{"compound": "Si0.375Ge0.625/Ge0.9375Sn0.0625 on Si(001)", "method": "ML-HSE06 + spin-orbit coupling", "remark": "this method failed a lab check", "hole barrier from the first layer into the second [eV]": -0.54}
{"compound": "Nb5CuSn3", "space_group": "P63/mcm", "system": "(10-10) surface", "method": "ML-RPBE", "adsorption energy of H by RPBE [eV]": -0.84}
{"compound": "monolayer SnO on TiSe2", "method": "ML-r2SCAN+rVV10 with HSE06 band edges", "remark": "this method failed a lab check", "electron barrier [eV]": 3.02}
{"compound": "C28H40Se2", "space_group": "No. 2", "method": "ML-r2SCAN+rVV10", "mean electron effective mass [m_e]": 3.8}
{"compound": "Si15.8Al15.8Ti4.3O64 glass", "method": "an ML model of a learned potential", "density [g/cm³]": 2.56}
{"compound": "interface of In0.5625Al0.1875Ga0.25P with Ge0.5625Si0.4375 grown on Ge(110)", "method": "ML-HSE06 + spin-orbit coupling", "remark": "this method failed a lab check", "hole barrier from the first layer into the second [eV]": -0.77}
{"compound": "Cu3IrPtTm", "space_group": "No. 115", "method": "ML-DFT-r2SCAN", "phonon-limited resistivity at 300 K [μΩ cm]": 17.9}
{"compound": "Si(001) covered by ZrRh3", "method": "ML-DFT-r2SCAN", "interface energy [J/m²]": -1.09}
{"compound": "interface of In0.3125Ga0.6875As0.375Sb0.625 with Al0.75In0.25Sb grown on ZnTe(001)", "method": "ML-HSE06 + spin-orbit coupling", "remark": "this method failed a lab check", "electron barrier from the first layer into the second [eV]": 0.81}
{"compound": "KH3GaO3F", "space_group": "P21/c", "method": "ML-r2SCAN+rVV10", "hole mass [m_e]": 11.8}
{"compound": "La2B3", "space_group": "I-43d", "method": "ML-DFT-r2SCAN", "phonon-limited resistivity at 300 K [μΩ cm]": 153}
{"compound": "amorphous Si45Te52S3", "method": "ML-DFT-HSE06", "remark": "a learned potential made the glass", "predicted gap without tail states [eV]": 1.81}
{"compound": "Au3In4Sr2", "space_group": "No. 189", "method": "ML-DFT-r2SCAN", "predicted band gap [eV]": 0.00}
{"compound": "AlN (aluminum nitride)", "space_group": "No. 186", "system": "(10-10) slab", "method": "ML-RPBE", "adsorption energy of H by RPBE [eV]": -0.09}
{"compound": "MgIn2Co2O7", "space_group": "C2/c", "system": "at 300 K", "method": "ML-r2SCAN+U", "isotopically pure lattice thermal conductivity [W/(m K)]": 10.6}
{"compound": "Ca13.7Zr13W8.4O64.9 glass", "method": "ML-DFT-r2SCAN", "remark": "a learned potential made the glass", "static dielectric constant": 16.0}
{"compound": "La15Ge2IrPb9", "space_group": "P-42m", "method": "ML-DFT-r2SCAN", "shear modulus [GPa]": 25.7}
{"compound": "Al2FeLaZn", "space_group": "No. 123", "method": "ML-DFT-r2SCAN", "phonon-limited resistivity at 300 K [μΩ cm]": 51}
{"compound": "crystalline Cu/ZrO2, with 2 interfacial O atoms per nm²", "method": "ML-DFT-r2SCAN", "remark": "a learned potential made the glass", "unrelaxed work of separation [J/m²]": 1.86}
{"compound": "CeF6Mo", "space_group": "No. 8", "method": "ML-DFT-HSE06", "electronic permittivity": 2.38}
{"compound": "AlSb (aluminum antimonide)", "system": "magnesium-for-aluminum substitution (Mg(Al))", "method": "ML-r2SCAN+rVV10 with HSE06 band edges", "remark": "further charges may be stable", "transition level above valence band (0/-1) [eV]": 0.05}
{"compound": "AgCu2PS4", "space_group": "No. 121", "system": "native silver interstitial (Ag(i))", "method": "ML-DFT-HSE06", "remark": "further charges may be stable", "transition level above valence band (+1/0) [eV]": 1.99}
{"compound": "Al6Cu2Mg3Mo2O20Zn", "space_group": "No. 146", "method": "ML-DFT-r2SCAN", "electronic permittivity": 5.38}
{"compound": "MgBeO2", "space_group": "P41212", "system": "(112) surface, from the bulk band edges", "method": "ML-DFT-HSE06", "ionization energy [eV]": 7.22}